Estimated by a model fitted to DFT

m-HfO2, sulfur atom occupying an oxygen site paired with a cobalt interstitial by estimated HSE06 (remark: shallow levels aren't counted) -> 0/-1 charge-state transition energy above the VBM 4.89 eV